We used a machine-learned model to estimate what the named method would give for every value below; these are not calculations or measurements. Some random noise has been added.

The table lists the ML-predicted r²SCAN segregation energy (energy change on moving the dopant from inside the semiconductor to its most stable interface site) for substitutional Si on the Ge site at the RhGe/Ge (001) interface (remark: an idealized interface) as -0.49 eV.
Using ML-predicted r²SCAN, we find that the interface segregation energy for substitutional In on the Si site at the boundary between Si (110) and a film of Mo$_{3}$Si (remark: an idealized interface) is -1.3 eV.
The interface segregation energy obtained with ML-predicted r²SCAN for Pd at an interstitial site at the Si (110) face beneath a layer of HfRh$_{3}$ (remark: an idealized interface) is about -2.2 eV.
With the ML-predicted r²SCAN functional, the segregation energy (best interface site versus semiconductor bulk, negative values favour pile-up) for Mg at a site normally held by Si sitting between the ZrVSi film and the Si (110) surface (remark: an idealized interface) works out to about -2.95 eV.
